Properties predicted by machine learning for materials that may not exist

cubic technetium niobium carbide TcNb₃C₄ (space group Pm-3m, no. 221), neutral Nb vacancy, niobium chemical potential at its upper limit; ML-r²SCAN; formation energy: 3.37 eV
rhombohedral calcium lanthanum yttrium selenide CaLa₃Y₃Se₈ (space group R-3m, no. 166), neutral Ca vacancy, calcium chemical potential at its upper limit; ML-r²SCAN; formation energy: 2.59 eV
tetragonal Mg-Pt-Zn compound MgPtZn₂ (space group I4/mmm, no. 139), neutral Zn vacancy, zinc chemical potential at its upper limit; ML-r²SCAN; formation energy: 0.44 eV
cubic YbPaGeIr (space group Pm-3m, no. 221), neutral Ir vacancy, iridium chemical potential at its upper limit; ML-r²SCAN; formation energy: 2.20 eV
cubic nickel indium boride Ni₂₀InB₁₄ (space group Fm-3m, no. 225), neutral Ni vacancy, nickel chemical potential at its upper limit; ML-r²SCAN; formation energy: 1.02 eV
triclinic Hf₃₂O₁₅Cl₃₂ (space group P1, no. 1), neutral Cl vacancy, chlorine chemical potential at its upper limit; ML-r²SCAN; formation energy: 3.77 eV
trigonal nickel osmium oxide Ni₄Os₂O₉ (space group P321, no. 150), neutral O vacancy, oxygen chemical potential at its upper limit; ML-r²SCAN; formation energy: 3.65 eV
In2SiTe4 (space group Pnma), neutral Te vacancy, Te-rich; ML-r²SCAN+rVV10; formation energy: 1.56 eV
tetragonal Co-Pd compound CoPd₂ (space group I4/mmm, no. 139), neutral Co vacancy, cobalt chemical potential at its upper limit; ML-r²SCAN; formation energy: 1.36 eV
rhombohedral lithium aluminum silicide LiAl₆Si (space group R-3m, no. 166), neutral Si vacancy, silicon chemical potential at its upper limit; ML-r²SCAN; formation energy: 0.96 eV
orthorhombic Sc-Ru-Al compound Sc₆Ru₂Al (space group Immm, no. 71), neutral Ru vacancy, ruthenium chemical potential at its upper limit; ML-r²SCAN; formation energy: 1.94 eV
SrNd2CoO5 (space group Immm), neutral O vacancy, O-rich; ML-r²SCAN+U; formation energy: 5.30 eV